Neural-network predictions for real and hypothetical materials:

When trigonal Ce2O2Se (01-11) [P-3m1] is calculated with ML-r²SCAN+rVV10, the VBM depth below vacuum is 2.8 eV. When orthorhombic FeTbSi (100) [Pnma] is calculated with ML-r2SCAN, the work function is 2.6 eV. When FeCr2GeO6 [R3] is calculated with ML-r²SCAN+U and HSE06, the static k value is 13. When a-Si0.34C0.29N0.37 (mass density 3.017 g cm⁻³) is calculated with ML-r²SCAN+rVV10 (remark: a learned potential made the glass), the formation energy is -0.4 eV per atom.